* Ac2GeH2 in No. 166: ML-HSE06+D3 estimated band gap 0.29 eV
* W3S3Cl in No. 148: ML-HSE06 hybrid DFT estimated band gap 0.00 eV
* La4COS2 in No. 10: ML-HSE06 hybrid DFT estimated band gap 0.00 eV
* Ba2TiSe5 in P21/c: ML-HSE06 hybrid DFT estimated band gap 2.10 eV
* Mg4ReO5 in No. 12: ML-HSE06 hybrid DFT estimated band gap 1.45 eV
* MgMnCo6O16 in No. 143: ML-HSE06 hybrid DFT estimated band gap 2.62 eV
* Si2B11As in Cm: ML-HSE06 hybrid DFT estimated band gap 2.72 eV
* Li6MgSe4 in No. 15: ML-HSE06 hybrid DFT estimated band gap 3.87 eV
* MgIn3Fe2Sb4Pd4 in I-4m2: ML-HSE06 hybrid DFT estimated band gap 0.00 eV
* LaRh2GeSb in No. 129: ML-HSE06 hybrid DFT estimated band gap 0.00 eV
* Rb2Ca2UO6 in P21/c: ML-HSE06 hybrid DFT estimated band gap 4.17 eV
* Na3Np2MoN6 in No. 12: ML-HSE06 hybrid DFT estimated band gap 0.69 eV
* Ra5Tl2In3Br15 in No. 2: ML-HSE06 hybrid DFT estimated band gap 3.30 eV
* strontium disulfide (SrS2) in No. 12: ML-DD-r²SCANH with spin-orbit coupling estimated band gap 3.32 eV
* MgIn14SnO24 in No. 2: ML-DD-r²SCANH with spin-orbit coupling estimated band gap 3.63 eV
* C4H10N4S2 in No. 14: ML-HSE06 hybrid DFT estimated band gap 4.95 eV